Properties predicted by machine learning:

non-crystalline SiBAlON (23.2 at.% Si, 10.8 at.% B, 6 at.% Al, 36.6 at.% O and 23.4 at.% N) by ML-r²SCAN with HSE06's shift (remark: a learned potential made the glass; this method failed a lab check) → estimated optical gap E_opt from Tauc extrapolation 5.35 eV
Fe5Rh2Au3O15 [C2/m], (10-1) surface by ML-r²SCAN+U → valence band maximum below the vacuum level 5.74 eV